# Machine-learning estimates for materials that may not exist

We ran ML-r²SCAN on tetragonal Fe1 Pb2 Pt11 Si2 (space group P4/mmm) and found that its B/G is 3.36.
When Hf10FeCuSi3N9 (space group P-6m2) is calculated with ML-r²SCAN, the luminous transmittance T_lum for a 10 nm thin film is 30.9 %.